Estimated by a model fitted to DFT

crystal, space group, case, method, remark, result
zircon-type HfSiO4, I4_1/amd, "argon diffusing interstitially, charge state 0", surrogate HSE, -, migration barrier 0.18 eV
ZB GaAs, -, complex formed by a cadmium atom occupying a gallium lattice site and a beryllium atom occupying a gallium lattice site, ML-HSE, -, "Eb (Be_Ga[-] + Cd_Ga[-] → (Be_Ga-Cd_Ga)[2-], > 0 is attractive) -0.24 eV"
m-ZrO2, -, complex formed by interstitial fluorine and a barium atom occupying a zirconium lattice site, ML-estimated HSE, -, "Eb (Ba_Zr[2-] + F_i[-] → (Ba_Zr-F_i)[3-], > 0 is attractive) 0.47 eV"
diamond cubic Si, -, complex formed by interstitial potassium and an arsenic substitutional, ML-predicted HSE, -, "Eb (As_Si[+] + K_i[+] + 2 e⁻ → (As_Si-K_i)[0], > 0 is attractive) 0.07 eV"
o-HfO2, Pca2_1, complex formed by interstitial nickel and a tungsten atom occupying a hafnium lattice site, estimated HSE, -, "Eb (W_Hf[2+] + Ni_i[2+] → (W_Hf-Ni_i)[4+], > 0 is attractive) -0.38 eV"
2H-MoS2, P63/mmc, Li on Mo's site next to a vacancy of Mo, ML-estimated HSE, -, "Eb (Li_Mo[0] + V_Mo[0] → (Li_Mo-V_Mo)[0], > 0 is attractive) 2.1 eV"
wurtzite AlN, P63mc, "Zr on Al's site next to interstitial vanadium (V, which isn't a vacancy)", ML-estimated HSE, -, "Eb (Zr_Al[+] + vanadium_i[+] → (Zr_Al-vanadium_i)[2+], > 0 is attractive) 0.03 eV"
cubic Y2O3, -, complex formed by a selenium atom occupying an oxygen lattice site and a germanium atom occupying an yttrium lattice site, ML-HSE, shallow levels aren't counted, (3+/+) transition level below the conduction band 4.51 eV
alpha-Al2O3, -, complex formed by interstitial lithium and an iron atom occupying an aluminum lattice site, estimated HSE, -, "Eb (Fermi level in the middle of the gap, > 0 is attractive) 0.64 eV"
beta-Ga2O3, C2/m, complex formed by interstitial manganese and interstitial fluorine, ML-estimated HSE, shallow levels aren't counted, (0/-) acceptor level above the valence band 4.03 eV
zincite (ZnO), -, complex formed by interstitial carbon and a nitrogen atom occupying an oxygen lattice site, ML-estimated HSE, -, "Eb (N_O[0] + C_i[2+] → (N_O-C_i)[2+], > 0 is attractive) 1.71 eV"
4H-SiC, P6_3mc, "beryllium diffusing interstitially, charge state 0", estimated r²SCAN, -, migration barrier 1.91 eV